# ML estimates for real and hypothetical materials

ML-r²SCAN+rVV10 gives Mg2Ga2O5 (P2) an isotopically pure average lattice thermal conductivity at 300 K (r2SCAN, BTE) of 14.2 W/mK.
ML-r2SCAN gives the amorphous SiO<sub>2</sub>/HfO<sub>2</sub> interface modified by an oxide layer of 50 at.% Ba and 50 at.% Tm on a cation basis (remark: a learned potential made the glass; this method failed a lab check; the HfO2 is largely crystalline) a shift in threshold voltage of -0.888 V.
ML-r2SCAN gives the point defect Va<sub>As</sub><sup>0</sup> in LiAsTe<sub>2</sub> (R-3) (As-rich) a formation energy E<sub>f</sub> of 1.30 eV.
ML-HSE06 gives Ba<sub>3</sub>Zn<sub>2</sub>ScO<sub>9</sub> (P-3m1) a predicted E<sub>g</sub> of 0.00 eV.
ML-r2SCAN gives AlNb<sub>3</sub>O<sub>9</sub> (P-6c2) a high-frequency dielectric constant ε<sub>∞</sub> of 3.06.
ML-r²SCAN+rVV10 predicts that a monoclinic MgWO<sub>4</sub>(110)/tetragonal BAsO<sub>4</sub>(100) stack (remark: this method failed a lab check) has a work of interfacial separation of 0.78 J m-2.
ML-r²SCAN+rVV10 gives the (011) surface plane of Ba<sub>2</sub>Ag<sub>5</sub>Sn<sub>3</sub> (Ibam) a work function of 3.56 eV.
ML-r²SCAN+rVV10 gives monolayer ZrNCl on Ta(111) a work of adhesion W<sub>adh</sub> for rigid separation of 0.99 J m-2.
ML-r²SCAN+rVV10 predicts that Pb<sub>5</sub>S<sub>2</sub>I<sub>6</sub> (2L) (remark: this method failed a lab check) has an interlayer separation energy of 0.220 J m-2.
ML-r²SCAN+rVV10 gives amorphous Se<sub>71</sub>Sb<sub>22</sub>As<sub>7</sub> (remark: a learned potential made the glass) a formation energy E<sub>f</sub> of -0.07 eV atom⁻¹.
ML-r2SCAN gives Fe<sub>2</sub>PdSi (I4/mmm) a predicted E<sub>g</sub> of 0.00 eV.
ML-r²SCAN+rVV10 gives monolayer α-In<sub>2</sub>Se<sub>3</sub> (octahedral In down) contacted by VN(100) a work of adhesion W<sub>adh</sub> for rigid separation of 0.75 J m-2.